# Machine-learning estimates for known or invented materials (not calculations)

ML-r2SCAN with HSE06 band edges run on film of V3Pt on AlN(000-1) (remark: this method failed a lab check) finished: n-type Schottky barrier height = 2.3 eV
ML-r2SCAN+rVV10 run on Pd(001) on CaO(110) (rock salt structure) (remark: this method failed a lab check) finished: work of interfacial separation per unit area = 1.8 J/m^2
ML-r2SCAN+rVV10 run on rhombohedral Al2RhSe5 (R-3m) finished: formation enthalpy = -0.7 eV atom⁻¹
ML-DFT (r2SCAN) run on cubic Sc4Ge3 (I-43d), (100)-oriented surface finished: γ_surf = 1.5 J/m^2